Output of a DFT surrogate for materials that may not exist

## Ca8HfO24Ti7 [I4mm]
ML-HSE results
formation energy: -3.3 eV per atom

## TaSi3/amorphous HfSiO4 interface
ML-r²SCAN results
remark: a learned potential made the glass
rigid work of separation: 0.9 J m-2

## Li4SrBi2 [R-3m]
ML-r²SCAN results
static dielectric constant κ: 17

## Al(111)/Na2O(111) (antifluorite type) interface
ML-r²SCAN+rVV10 with HSE06 band edges results
n-type SBH: 2.1 eV

## MnAs(10-11) (P6_3/mmc) contact to Si(111) (Fd-3m)
ML-r²SCAN+rVV10 with HSE06 band edges results
remark: this method failed a lab check
n-type SBH: 0.5 eV

## Pb16H20MnN8O6 [P-1]
ML-r²SCAN+rVV10 results
electron effective mass: 0.6 mₑ

## Ca2Au2In [P4/mbm]
ML-r²SCAN results
plasma energy: 4.8 eV

## Fm-3m PbSe(100) on P63/mmc MoS2(0001)
ML-r²SCAN+rVV10 with HSE06 band edges results
valence band offset E_v(PbSe) − E_v(MoS2): 1.0 eV